# Values estimated by a neural network for known or invented materials (not simulated directly)

ML-r²SCAN+rVV10 run on TaB2 (10-11) [P6/mmm] deposited on Ta3N5 (110) [Cmcm] (remark: this method failed a lab check) finished: interfacial work of separation = 1.8 J/m²
ML-r²SCAN+rVV10 run on Ti2CCl2 contact to 1L-TiS3 finished: unrelaxed interfacial cleavage energy = 0.3 J/m²
ML-DFT (r2SCAN) run on LiGd (P4/nmm) finished: formation energy = 0.1 eV atom⁻¹
ML-hybrid DFT (HSE06) run on orthorhombic (NO)(BrOF4) (Pnma) finished: estimated Eg = 4.2 eV
ML-r²SCAN+rVV10 with HSE06 band edges run on Co (0001) contact to 1L-ZrS3 (remark: this method failed a lab check) finished: electron injection barrier = 0.2 eV
ML-r²SCAN with hybrid band edges, after melting in r²SCAN run on Si with a Zr0.9Sr0.1O1.9 overlayer (remark: this method failed a lab check) finished: conduction band offset (insulator relative to the semiconductor) = 1.2 eV
ML-DFT (PBEsol) run on trigonal MgCr15Ir14N9 (P3) finished: elastic shear modulus = 179 GPa
ML-r²SCAN with HSE06's shift run on glassy lanthanum hafnium aluminum zirconium oxynitride (La0.29Hf0.26Al0.24Zr0.21O1.262N0.315) (remark: a learned potential made the glass; this method failed a lab check) finished: estimated optical band gap (Tauc) = 3.9 eV
ML-r²SCAN+rVV10 with HSE06 band edges run on monoclinic K3Ac3DySn3S14 (P21), substitutional Ga on the Sn site, in the growth that favours it most (remark: further charges may be stable) finished: defect formation energy at mid-gap = 0.3 eV
ML-r²SCAN+rVV10 with HSE06 band edges run on hexagonal WMoSe2S2 (P-6m2), Se vacancy (remark: further charges may be stable) finished: (0/−) acceptor level above the valence band = 1.2 eV
ML-r²SCAN+rVV10 with HSE06 band edges run on PtIn2 (110) [Fm-3m] contact on Ba2SnO4 (001) [I4/mmm], coincidence cell 2 (remark: this method failed a lab check) finished: electron injection barrier = 1.6 eV
ML-r²SCAN with HSE06 band edges run on AlGaN2 (0001)–Ti3Ir interface (remark: this method failed a lab check) finished: electron injection barrier = 0.8 eV
ML-DFT (r2SCAN) run on AlN (000-1)–TiAl interface finished: interface energy per unit area = 1.7 J/m²
ML-DFT (PBEsol) run on tetragonal Sr2Ta2Mn2GaGe7 (P4/mmm) finished: compression modulus = 97 GPa
ML-DFT (r2SCAN) run on monoclinic Cu2Ga2Se3Te (C2), at 300 K finished: lattice thermal conductivity κl in the absence of isotopic disorder = 8 W/mK
ML-r²SCAN+rVV10 run on triclinic C13H23N3O3 (P1) finished: mh = 10 m_e